Surrogate-model predictions

{"compound": "P4/nmm ZrS(001) on Fm-3m LaBi(100)", "method": "ML-estimated r2SCAN+rVV10", "work of separation [J/m²]": 0.54}
{"compound": "face-centered cubic Al(100) grown on tetragonal CaHI(001)", "method": "ML-estimated r2SCAN+rVV10", "remark": "this method failed a lab check: work of separation", "work of separation [J/m²]": 0.21}
{"compound": "rock salt-structured MgO(110)–Al3Sc(111) interface", "method": "ML-estimated r2SCAN+rVV10", "remark": "this method failed a lab check: a work of adhesion's change between two substrates", "work of separation [J/m²]": 1.7}
{"compound": "Nb(110) on CoO-ended PtCoO2(01−11) (delafossite structure)", "method": "ML-estimated r2SCAN+rVV10", "remark": "this method has passed no lab check, and failed one on pairs that react", "work of separation [J/m²]": 4.03}
{"compound": "P6/mmm TiB2(0001) on I4/mcm Ta2Si(211)", "method": "ML-estimated r2SCAN+rVV10", "work of separation [J/m²]": 5.03}
{"compound": "cubic PbTiO3(100) grown on monoclinic ZrSe3(001)", "method": "ML-estimated r2SCAN+rVV10", "work of separation [J/m²]": 0.5}
{"compound": "P42/mnm MoO2(001) on Fm-3m Ni(110)", "method": "ML-estimated r2SCAN+rVV10", "work of separation [J/m²]": 2.2}
{"compound": "I41/amd YVO4(100) on P-6m2 InSe(0001)", "method": "ML-estimated r2SCAN+rVV10", "work of separation [J/m²]": 0.28}
{"compound": "orthorhombic AlInN2(010) [wurtzite (10-10)] grown on rhombohedral Cs2O(0001)", "method": "ML-estimated r2SCAN+rVV10", "work of separation [J/m²]": 0.5}
{"compound": "fcc Cu(110) grown on tetragonal SnO2(110)", "method": "ML-estimated r2SCAN+rVV10", "remark": "this method failed a lab check: work of separation", "work of separation [J/m²]": 1.67}
{"compound": "tetragonal V3B2(110) grown on 3C-Ag(100)", "method": "ML-estimated r2SCAN+rVV10", "work of separation [J/m²]": 3.23}
{"compound": "Fm-3m Au(110) on F-43m GaSb(110)", "method": "ML-estimated r2SCAN+rVV10", "remark": "this method failed a lab check: work of separation", "work of separation [J/m²]": 1.5}
{"compound": "W5Si3-type V5Si3(100) grown on orthorhombic VB(010)", "method": "ML-estimated r2SCAN+rVV10", "work of separation [J/m²]": 4.97}
{"compound": "InSe(0001) [P6_3/mmc] grown on rhombohedral LaAlO3(0001)", "method": "ML-estimated r2SCAN+rVV10", "work of separation [J/m²]": 0.28}
{"compound": "pyrite-type PdSb2(110) grown on cubic KCl(110)", "method": "ML-estimated r2SCAN+rVV10", "remark": "this method failed a lab check: work of separation", "work of separation [J/m²]": 0.47}
{"compound": "orthorhombic LaAsTe(001) grown on tetragonal AgLaOS(001)", "method": "ML-estimated r2SCAN+rVV10", "work of separation [J/m²]": 1.57}